monoclinic Ga2Cu(SO4)2·6H2O in P21/c, No. 14 / ML-r2SCAN / modulus of rigidity: 24.7 GPa
orthorhombic Ca9In10Si12O48 in F222, No. 22 / ML-r2SCAN / modulus of rigidity: 63 GPa
tetragonal indium aluminum phosphide (InAl3P4) in I-42m, No. 121 / ML-r2SCAN+rVV10 / modulus of rigidity: 46.0 GPa
monoclinic C9H15GaNO7P2 in Cc, No. 9 / ML-r2SCAN+rVV10 / modulus of rigidity: 8.9 GPa